Surrogate-model predictions for known or invented materials.

compound, space group, case, method, remark, result
LaLuS₃, Pnma, -, ML-r2SCAN+rVV10, -, formation energy per atom -2.48 eV atom⁻¹
W (wolfram), Im3̄m, isolated Cu impurity, ML-DFT (r2SCAN), -, enthalpy of dissolution of the solute from its elemental form 1.63 eV
Rh₅Ga₄Al₁₂Mn₇Sr₂, P4̄2m, -, ML-DFT (r2SCAN), -, intraband plasma frequency 2.48 eV
AuGe₂, Imma, "V_Ge migration, path: the easiest", ML-r2SCAN on a learned potential's paths, -, migration barrier Em 0.36 eV
SiAg8Sn3Te12, P2/c, (001) surface, ML-DFT (r2SCAN), -, surface energy 0.23 J/m²
In4AsP3, P-43m, interstitial H, ML-DD-RSH-CAM, further charges may be stable, (1+/0) CTL above the VBM 1.14 eV
amorphous Sb₀.₄₉Te₀.₃₂Se₀.₁₉, -, -, ML-r2SCAN+rVV10, a learned potential made the glass, Young's modulus (Y) 22.0 GPa
Hg₄Na₅P₈Cl₅(100) slab, C2/m, from the bulk band edges, ML-hybrid DFT (HSE06), -, E_vac − E_VBM 5.47 eV